Neural-network predictions:

Within ML-HSE06, interstitial Li in LiMn5Si6O22 (P-1) (remark: further charges may be stable) is found to have a (+1/0) level relative to the valence band maximum of 2.29 eV.